Machine-learning estimates, not calculations

With surrogate r2SCAN+rVV10, we obtain for a cubic ErSb (100)/hexagonal YGa2 (0001) junction an interfacial work of separation of 1.83 J m-2.
With surrogate r2SCAN+rVV10, we obtain for a monoclinic TaS3 (10-2)/tetragonal Ni3P (110) junction an interfacial work of separation of 0.93 J m-2.
Calculations on I41/amd Mo2N(001) on C2/c Li3TaO4(001) with surrogate r2SCAN+rVV10 (remark: this method failed a lab check: work of separation) yield an interfacial work of separation of 2.74 J m-2.
Calculations on a tetragonal SrGa4 (112)/cubic TlBr (100) junction with surrogate r2SCAN+rVV10 (remark: this method failed a lab check: work of separation) yield an interfacial work of separation of 0.36 J m-2.